compound	space group	case	method	remark	result
GaSi2	Pmna	(011) surface	ML-r²SCAN	-	E_vac − E_F 4.61 eV
CuMgAs	P4/nmm	-	ML-r²SCAN	without LO-TO splitting	maximum zone-center phonon frequency (no LO-TO splitting) 258 cm^-1
IrNa4O4	I4/m	Mn_Ir	an ML model of the study of a defect (r2SCAN, against HSE06's band edges, with one trapped carrier's self-interaction removed)	further charges may be stable	energy of formation of the defect with the Fermi energy at the gap centre, in the growth limit that favours it 0.66 eV
NiCrO4	Cmcm	(011) surface	an ML model of the study of adsorption in HSE06+D4 (starting from r2SCAN's structures)	-	H adsorption energy (HSE06+D4) -0.88 eV
melt-quenched amorphous Se86Ge7Si7	-	-	ML-r2SCAN+D3	a learned potential made the glass	predicted band gap excluding tail states 1.75 eV
amorphous Si51Mg24Al17Ta8 oxide	-	-	an ML model of a learned potential	-	density ρ 2.99 g cm⁻³
junction between Ge0.34375Si0.65625 and Ge0.53125Si0.46875, pseudomorphic on GaAs(001)	-	-	ML-HSE06+SOC	this method failed a lab check	valence band offset E_v(Si0.65625Ge0.34375) − E_v(Si0.46875Ge0.53125) -0.09 eV
Au impurity in Cu at T = 900 K	-	-	ML-r²SCAN	-	ΔG_seg (bulk → GB) -0.32 eV
R-3 BaSnF6(10-10) on R3m GeTe(11-20)	-	-	ML-r2SCAN+rVV10 with HSE06 band edges	-	valence band offset E_v(BaSnF6) − E_v(GeTe) -6.51 eV
junction between In0.125Ga0.875P0.75Sb0.25 and Al0.5625Ga0.4375As0.4375Sb0.5625, pseudomorphic on GaSb(001)	-	-	ML-HSE06+SOC	this method failed a lab check	conduction band offset E_c(Al0.5625Ga0.4375As0.4375Sb0.5625) − E_c(In0.125Ga0.875P0.75Sb0.25) 0.57 eV
TaHfTe2	P21/m	-	ML-vdW-DF3-opt2	-	E_f -0.46 eV per atom
pentatungsten trisilicide (110)/monoclinic HZO(102) [ferroelectric hafnia (210)] interface	-	-	ML-r2SCAN+rVV10 with HSE06 band edges	this method failed a lab check	Schottky barrier to the conduction band 1.76 eV
amorphous Nb60N36O4 at 2.537 g/cm³	-	-	ML-r²SCAN	a learned potential made the glass	low-frequency dielectric constant 17.4
amorphous Cr68Te17Nb15 oxide	-	-	ML-r2SCAN+rVV10	a learned potential made the glass	energy of formation -2.08 eV per atom
K2TeCdP2	Pmc21	-	ML-r²SCAN	-	bulk modulus B_0 26.3 GPa
Pd4Ti3	Cmcm	-	ML-r²SCAN	-	predicted band gap 0.00 eV